calcium plutonium oxide CaPuO3 (space group Pm), at 300 kelvin by ML-r2SCAN meta-GGA => κL along c 3.23 W/(m·K)
MnGa2Br4F4 (space group C2/m) by ML-r2SCAN+U+rVV10 => Weiss temperature -5 K
Nb(110)/Rb2Te(110) stack by ML-r2SCAN+rVV10 with HSE06 band edges (remark: this method failed a lab check) => EF − Ev at the interface 2.44 eV
BaAcScZrO6 (space group C2/m), at 300 kelvin by ML-r2SCAN meta-GGA => lattice contribution to the thermal diffusivity 0.94 mm²/s
PaAsO5 (space group Pbcm) by ML-HSE06 hybrid DFT => predicted smallest direct gap 4.51 eV
cobalt indium tin oxide Co2InSnO6 (space group R3) by ML-r2SCAN+U => Debye temperature from the mean phonon frequency 712 K
Ba6CaAl5Zn10Au9 (space group Amm2) by ML-r2SCAN meta-GGA => ρ 7.88 g/cm3
Ti4COS2 (space group P-3m1) by ML-r2SCAN meta-GGA => transverse wave speed cT 4.86 km/s